ML-r²SCAN+rVV10 with HSE06 band edges gives a Sb₂Te(0001) contact to Sr₂ZnN₂(001) (remark: this method failed a lab check) a Schottky barrier to the conduction band of 1.22 eV.
ML-r²SCAN+rVV10 gives non-crystalline In₂O₃-SiO₂-GeO₂ (molar ratio 44.9:31.9:23.2) (remark: a learned potential made the glass) a volumetric mass density of 5.50 g/cc.
ML-DFT-r2SCAN gives Cd2Si2AsP3 (space group C2) an isotopically pure average lattice thermal conductivity at 300 K (r2SCAN, BTE) of 10.7 W m-1 K-1.
ML-r²SCAN+rVV10 predicts that InZnTe2 (space group R3m) (temperature: 300) has an isotopically pure average lattice thermal conductivity at 300 K (r2SCAN, BTE) of 6.3 W m-1 K-1.
ML-r²SCAN+rVV10 gives Cd₃AsAt₃ (space group Im3̄) a formation energy of -0.38 eV/atom.
ML-DFT-HSE06 predicts that the point defect Te(Mg) in Mg₄TeS₃ (space group P4̄3m) (remark: further charges may be stable) has an acceptor ionization energy (0/1−) of 2.29 eV.
ML-r²SCAN+rVV10 gives non-crystalline SnO₂-ZrO₂-ZnO-In₂O₃ (molar ratio 37:31.5:22.8:8.7) (remark: a learned potential made the glass) a volumetric mass density of 6.12 g/cc.
ML-r²SCAN+rVV10 with HSE06 band edges gives a Ta₂Te₃(201̄) contact to t-HfO₂(001) (remark: this method failed a lab check) a Schottky barrier to the conduction band of 2.43 eV.
ML-r²SCAN+rVV10 gives Rb₂Tl₂Te₂S (space group C2/m) a bare plasma frequency ωpl of 0.80 eV.
ML-DFT-r2SCAN predicts that BaTaGe₃ (space group I4mm) has an electron-phonon resistivity at 300 K of 36.9 uOhm cm.
ML-DFT-HSE06 predicts that PbPt₂O₆ (space group P4̄2₁m) has a predicted E_gap of 1.16 eV.
ML-r²SCAN with HSE06 band edges predicts that the interface between rhodium monotelluride and aluminum nitride (0001) (remark: this method failed a lab check) has a Schottky barrier to the conduction band of 1.82 eV.